Output of a DFT surrogate for materials that may not exist (not first-principles results)

At the ML-r2SCAN meta-GGA level, the (10$\bar{1}$4) face of rhombohedral ErKO$_{2}$ in #166 (remark: 4f levels left out) shows an ionization potential (IP) of 4.0 eV.